Estimated by a model fitted to DFT

Compound & Space group & System & Functional & Remark & Result \\
\hline
monoclinic HfO2 & - & Mg substituting for Hf beside Br on the O site & ML-predicted HSE06 & shallow levels aren't counted & transition level for +3/+1 relative to the VBM 0.72 eV \\
α-Al2O3 & - & substitutional Te on the O site paired with F on the O sublattice at nearest-neighbour distance & ML-HSE06 & - & fixed-charge binding energy for F_O(-1) + Te_O(0) + 2 e⁻ → F_O–Te_O(-3) 1.39 eV \\
wurtzite ZnO & P63mc & complex of Na substituting for Zn and P at a Zn site & surrogate HSE06 & shallow levels aren't counted & transition level above valence band (+2/0) 2.17 eV \\
cubic BN & - & Al on B's site next to Re on B's site & ML-estimated HSE06 & - & pair binding energy (Al_B(0) + Re_B(-1) → Al_B–Re_B(-1)) 0.42 eV \\
beta-Ga2O3 & C2/m & complex of Si replacing an O atom and a Li interstitial & ML-HSE06 & shallow levels aren't counted & transition level above valence band (+3/+1) 2.12 eV \\
α-quartz SiO2 & P3221 & N occupying one O site adjacent to Ga on the O sublattice & ML-HSE06 & shallow levels aren't counted & (+4/+3) level measured from the valence band maximum 0.06 eV \\
monoclinic ZrO2 & - & interstitial Cl beside substitutional Ga on the Zr sublattice & ML-HSE06 & shallow levels aren't counted & -1/-2 ionization level above the VBM 3.91 eV \\
rutile GeO2 & - & vacancy-assisted N on O sites (with V_O) in charge state -1 & ML-r2SCAN & - & migration energy 3.68 eV \\